Estimates, from a fitted model

Columns: ML-estimated bulk modulus B [GPa]; ML-estimated hardness [gigapascals]
B<sub>12</sub>Nb: 240 30.8
LiAs(ClO)2: 16 1.46
As<sub>0.6</sub>P<sub>0.4</sub>: 31 3.04
LiTlI2: 15 0.408
Li<sub>2</sub>Mn<sub>2</sub>FeH<sub>8</sub>: 44 2.79
C<sub>2</sub>S<sub>3</sub>O<sub>9</sub>: 11 2.30
CdNb3Ru1.88Os0.12: 200 4.58
Se<sub>4</sub>Ir<sub>2</sub>O: 110 5.2
YCo<sub>4</sub>As<sub>12</sub>: 120 8.9
Y<sub>0.8</sub>Ba<sub>0.2</sub>MnO<sub>3</sub> (Pnma, #62): 160 12.8
V<sub>0.95</sub>Cr<sub>0.05</sub>: 170 2.66
AgSb<sub>6</sub>Te<sub>9</sub>: 35 0.87
Co<sub>3</sub>Ga<sub>2</sub>O<sub>6</sub> (Pnnm, #58): 190 8.7
Pt0.13Pd0.87Te2: 64 1.69
Ba<sub>3</sub>N<sub>2</sub> (Ia-3, #206): 39 2.27
KCdZn<sub>2</sub>F<sub>7</sub>: 68 2.20